Surrogate-model predictions

Compound  Theory  Remark  Work of separation [J m-2]
I4/mmm Y2BiO2(101) on P63/mmc Ru(0001)  surrogate r2SCAN+rVV10  -  1.93
cubic LaPb3(111)/hexagonal CaAgP(0001) junction  surrogate r2SCAN+rVV10  this method failed a lab check: work of separation  0.85
Cmcm La3TaO7(100) on Fm-3m BaO(100)  surrogate r2SCAN+rVV10  -  0.9
I4/mcm Zr2Ni(110) on Pnnm NiSb2(101)  surrogate r2SCAN+rVV10  -  2.95
Ni(111) on Si2N2O(110) (sinoite structure)  surrogate r2SCAN+rVV10  this method failed its lab check  2.12
tetragonal Cu2CdSiTe4(001)/orthorhombic OsP2(101) junction  surrogate r2SCAN+rVV10  -  1.2
pyrite CuS2(110)/face-centered cubic Al(110) junction  surrogate r2SCAN+rVV10  -  2.6
I4/mmm MoSi2(110) on P63/mmc Tm(0001)  surrogate r2SCAN+rVV10  -  3.66
Fd-3m YRh2(100) on Pnma GdAlO3(001)  surrogate r2SCAN+rVV10  this method failed a lab check: work of separation  1.98
cubic Mo3Si(100)/cubic Mo3Ge(100) junction  surrogate r2SCAN+rVV10  -  5.14
cubic HgF2(111)/tetragonal CaMoO4(101) junction  surrogate r2SCAN+rVV10  -  0.88
P63/m Si3N4(10-10) on P63/mmc Na3P(10-10)  surrogate r2SCAN+rVV10  -  0.97
C49 ZrSi2(010)/tetragonal Co2B(211) junction  surrogate r2SCAN+rVV10  -  4.53
tetragonal TeO2(100)/monoclinic Y2SiO5(11-1) junction  surrogate r2SCAN+rVV10  -  1.07
delafossite PtCoO2(0001)/hexagonal GaS(0001) junction  surrogate r2SCAN+rVV10  this method failed a lab check: work of separation  1.88
P63/mmc Pr(0001) on Fm-3m TiN(100)  surrogate r2SCAN+rVV10  -  1.8
orthorhombic Sc2Se3(001)/orthorhombic Ca3GeO(121) junction  surrogate r2SCAN+rVV10  -  0.96
monoclinic Pd7Se2(100)/trigonal SnS2(0001) junction  surrogate r2SCAN+rVV10  this method failed a lab check: work of separation  0.88
orthorhombic FeB(001)/hexagonal Zr(10-11) junction  surrogate r2SCAN+rVV10  -  3.96
Mg(0001) on B-ended MgB2(10−14) (aluminium diboride structure)  surrogate r2SCAN+rVV10  this method has passed no lab check, and failed one on pairs that react  1.58
hexagonal YB2(10-11)/cubic Na2Se(111) junction  surrogate r2SCAN+rVV10  this method failed a lab check: work of separation  0.66
P-31c Ti6O(10-10) on P6/mmm YCo5(10-10)  surrogate r2SCAN+rVV10  -  5.16
Pt(111) on TiAl-ended Ti3AlN(001) (antiperovskite structure)  surrogate r2SCAN+rVV10  this method has passed no lab check, and failed one on pairs that react  4.99
Sr(001) bonded to TaN(110) (rock salt structure)  surrogate r2SCAN+rVV10  this method has passed no lab check, and failed one on pairs that react  2.48